These calculated values have been blurred a little, so none is exact

Within approximate r²SCAN, interstitial helium (He_i) diffusion in rhombohedral LiTaO3 (R3c) (neutral charge state) is found to have a migration barrier (in all three dimensions) of 1.31 eV.
Within approximate r²SCAN, diffusion of the Mg_Pt-V_Pt complex in Pt is found to have a migration barrier (in all three dimensions) of 1.11 eV.
Within approximate r²SCAN, interstitial sulfur (S_i) diffusion in garnet Y3Al5O12 (Ia-3d) (2- charge state) (remark: r2SCAN's barrier changed by +0.52 eV from the smaller supercell to the larger, so it may not be converged in the cell's size; In r2SCAN a form with the displaced host atom further from the guest, or the host further rearranged, lies up to 0.4 eV below the lowest compact form) is found to have a migration barrier (along [1 -1 -1]) of 2.63 eV.
Within approximate r²SCAN, interstitial chlorine (Cl_i) diffusion in ZnTe (1+ charge state) (remark: The final single points moved r2SCAN's barrier by -0.15 eV, so it depends on the k-points, or on which electronic state a run finds) is found to have a migration barrier (in all three dimensions) of 0.77 eV.
Within approximate HSE, Co migration by the interstitial mechanism in HfZrO4 (Pc) (ordered ferroelectric, charge 0, unpaired electrons: 1) is found to have a migration barrier (along [1 0 0]) of 1.82 eV.
Within approximate r²SCAN, Sn migration by the vacancy mechanism in Al2O3 (C2/m) (θ-phase, on Al's site, paired with a vacancy of Al, charge -2) (remark: The r2SCAN search in the smaller supercell gave a path whose top lies 0.3 eV above this path's highest saddle in that same cell) is found to have a migration barrier (along [0 1 0]) of 3.09 eV.
Within approximate HSE, In migration by the interstitial mechanism in Si (Fd-3m) (diamond-cubic, charge +1) is found to have a migration barrier (in all three dimensions) of 1.4 eV.
Within approximate r²SCAN, diffusion of the Si_Mo-V_Mo complex in Mo is found to have a migration barrier (in all three dimensions) of 1.2 eV.